Machine-learning estimates for materials that may not exist

cubic CaCoPdIn (F-43m, cubic) / ML-r2SCAN / log moment slope with log volume: 0.65
cubic Ga3Fe5Sb5 (Pn-3m, cubic) / ML-r2SCAN / log moment slope with log volume: 1.35
cubic Ta3Cr3N (Fd-3m, cubic) / ML-r2SCAN / log moment slope with log volume: 9.48
triclinic Ni2Mn3Ti(AsO4)6 (P1, triclinic) / ML-r2SCAN+U / log moment slope with log volume: 0.18
monoclinic Ta2Cr2C3 (C2/m, monoclinic) / ML-r2SCAN / log moment slope with log volume: 3.33
tetragonal Al2V4Ga2O11 (P41212, tetragonal) / ML-r2SCAN+U / log moment slope with log volume: 0.34
Mg9Sc3Fe4Sb2Mo6 (P-3m1) / ML-r2SCAN / log moment slope with log volume: 1.07
tetragonal Sr2AlMoO6 (I4/mmm, tetragonal) / ML-r2SCAN+U / log moment slope with log volume: 0.44
tetragonal Ba2Zr12In16Mo3Pt3 (I4/mmm, tetragonal) / ML-r2SCAN / log moment slope with log volume: 3.53
cubic AlZn8Cu2Ni3S14 (P-43m, cubic) / ML-r2SCAN / log moment slope with log volume: 0.51
tetragonal Co8NiRu3Rh24 (P4/mbm, tetragonal) / ML-r2SCAN / log moment slope with log volume: 1.06
Zr2VAuN (P4/mmm) / ML-r2SCAN / log moment slope with log volume: 1.21
monoclinic Sc2Ta4V4Si2O21 (P21, monoclinic) / ML-r2SCAN+U / log moment slope with log volume: 0.24
hexagonal CaMg3V4O12 (P-6c2, hexagonal) / ML-r2SCAN+U / log moment slope with log volume: 0.42
orthorhombic NiIr2Ti8 (Immm, orthorhombic) / ML-r2SCAN / log moment slope with log volume: 3.53
orthorhombic MgMnSc4Te8 (Pca21, orthorhombic) / ML-r2SCAN / log moment slope with log volume: 0.09
monoclinic Sr3Ir2O7 (Cc, monoclinic) / ML-r2SCAN / log moment slope with log volume: 0.48
rhombohedral Ti3IrAs6 (R-3, rhombohedral) / ML-r2SCAN / log moment slope with log volume: 5.45
rhombohedral Eu2Tl2Ag3SbSe8 (R-3m, rhombohedral) / ML-r2SCAN+rVV10 / log moment slope with log volume: 0.07
tetragonal Ti2MoRh (P4/mmm, tetragonal) / ML-r2SCAN / log moment slope with log volume: 7.97
orthorhombic Y5FeRh6 (Immm, orthorhombic) / ML-r2SCAN / log moment slope with log volume: 0.41
VFeIrPd3Au3 (Cmm2) / ML-r2SCAN / log moment slope with log volume: 0.53
monoclinic BaCa2VF8 (P2/m, monoclinic) / ML-r2SCAN+U / log moment slope with log volume: -0.02
tetragonal CoMg4 (I4/mmm, tetragonal) / ML-r2SCAN / log moment slope with log volume: 0.76
Nb9Ni2Pd6Pt3 (P-1) / ML-r2SCAN / log moment slope with log volume: 6.10
tetragonal BaCoSi5 (P4/mmm, tetragonal) / ML-r2SCAN / log moment slope with log volume: 4.18
orthorhombic CrFe3Ni4Pt8 (Aem2, orthorhombic) / ML-r2SCAN / log moment slope with log volume: 0.55
tetragonal CaCo2Si (I-4m2, tetragonal) / ML-r2SCAN / log moment slope with log volume: 0.93
Cu2WO5 (C2/c) / ML-r2SCAN+U / log moment slope with log volume: 0.11
orthorhombic AgCuCo2F8 (Cmmm, orthorhombic) / ML-r2SCAN+U / log moment slope with log volume: 0.10
tetragonal Cu8Ga (I4/mmm, tetragonal) / ML-r2SCAN / log moment slope with log volume: 1.48
Ta8Nb6Ni27Mo6 (Pmc21) / ML-r2SCAN / log moment slope with log volume: 5.93